Surrogate-model predictions

[estimated HSE06] cassiterite (SnO2), complex of substitutional Hf on the Sn sublattice and La in place of one Sn atom: neutral binding energy = 0.39 eV
[ML-HSE06] diamond cubic Si in Fd-3m, Sc_Si substitution next to a Ni interstitial: charge-neutral pair binding energy = 0.72 eV